Surrogate-model predictions for possibly hypothetical materials:

Within ML-r2SCAN, orthorhombic Ni6Fe5Ta6As2O18 (space group No. 62) is found to have a predicted VBM–CBM gap of 0.00 eV.